ordered SnTa2Se1.5S2.5 (Pm, no. 6) | ML-r2SCAN+rVV10, quasi-harmonic to first order | mean linear thermal expansion at 300 K by r2SCAN: 9.4 10⁻⁶/K
Ba2TiNbSn2Pt9 (R3m, no. 160) | ML-r2SCAN | formation energy: -0.77 eV per atom
Tm2Co3Ag(10-10) (P6_3/mmc, no. 194) | an ML model of the study of adsorption in HSE06 (starting from r2SCAN's structures) | adsorption energy of N by HSE06: -2.03 eV
amorphous Al35.8Zr3.5O60.7 | ML-r2SCAN with HSE06's shift (remark: a learned potential made the glass; this method failed a lab check) | estimated Tauc gap: 5.67 eV
Hf2ZrTaN4 (Pcca) | ML-r2SCAN | plasma frequency: 6.00 eV
CaLu2ZrS6 (C2/m, no. 12) | ML-r2SCAN | electronic permittivity by r2SCAN: 5.70
ordered AgMg0.125Zn1.875GaS4 (I-4, no. 82) | ML-r2SCANh | estimated band gap: 2.70 eV
Pnma SnS(100) on P42/mnm SnO2(100) | ML-r2SCAN+rVV10 (remark: this method failed a lab check) | work of separation: 0.45 J/m²